Predictions of a model fitted to DFT for possibly hypothetical materials (not first-principles results)

compound, symmetry, method, rms Fermi velocity [×10⁵ m/s]
TiNb10, C2/m, ML-DFT-r2SCAN, 3.94
tetragonal Mn4In5NiIr, I-4m2, ML-DFT-r2SCAN, 3.50